Surrogate-model predictions

Within ML-predicted HSE06, a substitutional Be impurity at the Hf site complexed with an interstitial vanadium atom in baddeleyite-type HfO2 (remark: shallow levels aren't counted) is found to have a trap level Et − Ev (0/-) of 3.89 eV.
Within ML-HSE06, Ca on Ga's site next to interstitial C in beta-Ga2O3 [C2/m] (remark: shallow levels aren't counted) is found to have a trap level Et − Ev (0/-) of 3.64 eV.
Within surrogate HSE06, a substitutional Ge impurity at the Zr site complexed with a substitutional Si impurity at the Hf site in ordered Hf0.5Zr0.5O2 [Pc, no. 7] (alloy in an ordered configuration) (remark: shallow levels aren't counted) is found to have a trap level Et − Ev (2+/+) of 0.54 eV.